Surrogate-model predictions

Calculations on the (Cu_i–O_i) defect complex in zinc-blende Si0.5Ge0.5 (F-43m, #216) (ordered alloy) with surrogate HSE yield a pair binding energy for Cu_i[+] + O_i[0] -> (Cu_i–O_i)[+] (energy cost of separating the pair) of 0.33 eV.
Calculations on interstitial C next to interstitial Ni in diamond cubic Si (Fd-3m) with surrogate HSE yield a pair binding energy for EF at midgap (energy cost of separating the pair) of 0.88 eV.
Calculations on Pd migration by the interstitial mechanism in BN (P63/mmc) (hexagonal, charge +1) with surrogate HSE yield a migration barrier of 0.25 eV.
Calculations on Br on O's site next to Sr on La's site in hexagonal La2O3 (P-3m1) with surrogate HSE yield a pair binding energy for Br_O[+] + Sr_La[−] -> (Br_O–Sr_La)[0] (energy cost of separating the pair) of 0.42 eV.
With ML-estimated HSE, we obtain for the (Hf_Si–P_N) defect complex in β-Si3N4 a pair binding energy for Hf_Si[0] + P_N[2+] + h⁺ -> (Hf_Si–P_N)[3+] (energy cost of separating the pair) of 1.3 eV.
Calculations on the (K_i–Li_i) defect complex in alpha-quartz SiO2 with estimated HSE (remark: shallow levels aren't counted) yield a (2+/0) charge transition level above the VBM of 5.03 eV.
With estimated HSE, we obtain for O on P's site next to Ta on Ga's site in zinc-blende GaP (F-43m) a pair binding energy for neutral defects (energy cost of separating the pair) of 1.1 eV.
With ML-HSE, we obtain for the (H_i–Ni_i) defect complex in monoclinic ZrO2 (P2_1/c, #14) (remark: shallow levels aren't counted) a (3+/2+) charge transition level above the VBM of 2.08 eV.
With estimated HSE, we obtain for Si on W's site next to interstitial O in 2H-WS2 (P63/mmc) a pair binding energy for EF at the VBM (energy cost of separating the pair) of 0.8 eV.
Calculations on diffusion of interstitial I in rhombohedral TaLiO3 (R3c, #161) (singly negative) with ML-estimated HSE yield a migration barrier of 1.12 eV.
Calculations on Ta migration by the interstitial mechanism in SiC (P63mc) (4H, charge +1) with ML-predicted r²SCAN yield a migration barrier of 2.2 eV.
Calculations on the (Hf_Zn–O_S) defect complex in zinc-blende ZnS (F-43m, #216) with ML-HSE (remark: shallow levels aren't counted) yield a (+/0) charge transition level below the CBM of 0.95 eV.